Surrogate-model predictions for known or invented materials (not calculations)

With ML-DFT-r2SCAN, we obtain for LaPtZn2Ga (Imm2) a plasma frequency ω_p of 5.1 eV. With ML-DFT-r2SCAN, we obtain for Sr6PN4 (Cmcm) a plasma frequency ω_p of 1.1 eV. With ML-DFT-r2SCAN, we obtain for YbCuSi (P63/m) a plasma frequency ω_p of 2.3 eV. With ML-DFT-r2SCAN, we obtain for V2GaAl3 (P-62m) a plasma energy ħω_p (r2SCAN) of 2.2 eV. With ML-DFT-r2SCAN, we obtain for Ta2NbW5 (I4/mmm) a plasma frequency ω_p of 7.3 eV. Calculations on Sr9Li2TiIn4 (Fm-3m) with ML-DFT-r2SCAN yield a plasma frequency ω_p of 1.3 eV. With ML-DFT-r2SCAN, we obtain for YCo2P2 (I4/mmm) a plasma frequency ω_p of 4.1 eV. With ML-DFT-r2SCAN, we obtain for MgPtAu (Cmcm) a plasma frequency ω_p of 6.1 eV.